Output of a DFT surrogate for real and hypothetical materials

ML-r²SCAN gives the (101) surface of ScSnF7 (P21/c) a surface energy per unit area of 0.57 J m-2.

ML-r²SCAN+U predicts that a (1 1 0)-oriented cubic manganese aluminate surface (Fd-3m) has a surface energy per unit area of 1.85 J m-2.

ML-r²SCAN+rVV10 predicts that a (1 0 1)-oriented tetragonal ZnSc2S4 surface (I-4) has a surface energy per unit area of 0.68 J m-2.

ML-r²SCAN predicts that a (11-20)-oriented hexagonal Hf13ZrC3O5 surface (P-6) has a surface energy per unit area of 2.06 J m-2.